At the ML-r2SCAN with hybrid band edges level, amorphous Ta₀.₆La₀.₄O₂.₁/Si (remark: a learned potential made the glass; this method failed a lab check) shows a conduction band discontinuity (barrier for electrons) of 1.3 eV.
According to ML-r2SCAN with hybrid band edges, amorphous AlGaO₃/3C-SiC (remark: a learned potential made the glass; this method failed a lab check) has a conduction band discontinuity (barrier for electrons) of 0.9 eV.
At the ML-r2SCAN with hybrid band edges level, amorphous Ho2Sn2O7 on Si (remark: a learned potential made the glass; this method failed a lab check; 4f levels left out) shows a conduction band discontinuity (barrier for electrons) of -0.1 eV.
At the ML-r2SCAN with hybrid band edges level, amorphous ZrO₁.₄₅N₀.₃₆/ML WS₂ (remark: a learned potential made the glass; this method failed a lab check) shows a conduction band discontinuity (barrier for electrons) of 1.2 eV.
At the ML-r2SCAN with hybrid band edges level, amorphous La₀.₆Ta₀.₄O₁.₉/ML MoSe₂ (remark: a learned potential made the glass; this method failed a lab check) shows a conduction band discontinuity (barrier for electrons) of 2.7 eV.
At the ML-r2SCAN with hybrid band edges level, amorphous NbTaO₅/InP (remark: a learned potential made the glass; this method failed a lab check) shows a conduction band discontinuity (barrier for electrons) of 1.4 eV.
According to ML-r2SCAN with hybrid band edges, amorphous Ho₀.₉Ti₀.₁O₁.₅₅/Si (remark: a learned potential made the glass; this method failed a lab check; 4f levels left out) has a conduction band discontinuity (barrier for electrons) of 1.6 eV.
At the ML-r2SCAN with hybrid band edges level, amorphous BeₓMg₁₋ₓO (x = 0.9)/GaN (remark: a learned potential made the glass; this method failed a lab check) shows a conduction band discontinuity (barrier for electrons) of 2.9 eV.